Crystal	Space group	Theory	Effective mass of holes [m_0]
Ru2FeAlO6	P1	ML-r²SCAN+U	5.8